{"compound": "KNb3O8", "space_group": "Ibam", "system": "interstitial O", "method": "ML-r2SCAN with HSE06 band edges", "remark": "further charges may be stable", "transition level ε(+/0) measured from the VBM [eV]": 1.55}
{"compound": "GaAl2As3", "space_group": "Cc", "system": "As vacancy", "method": "ML-HSE", "remark": "further charges may be stable", "transition level ε(+/0) measured from the VBM [eV]": 1.02}
{"compound": "cubic As₂O₃ (arsenic trioxide)", "space_group": "Ia3̄, cubic", "system": "Se_As center", "method": "ML-HSE", "remark": "further charges may be stable", "transition level ε(+/0) measured from the VBM [eV]": 2.40}
{"compound": "orthorhombic MgCaTe₂", "space_group": "Pmc2₁, orthorhombic", "system": "Ca_Te center", "method": "ML-HSE", "remark": "further charges may be stable", "transition level ε(+/0) measured from the VBM [eV]": 2.20}